Machine-learning estimates, not calculations

Q: What does estimated r2SCAN+rVV10 give for P-3m1 MgI2(0001) on Fm-3m CaSe(100)?
A: The interfacial work of separation is 0.2 J/m².

Task: estimate the estimated r2SCAN+rVV10 result for TaSi2(0001) [P6422]/CsN3(110) [I4/mcm] (remark: this method failed a lab check: work of separation).
Answer: interfacial work of separation 0.2 J/m²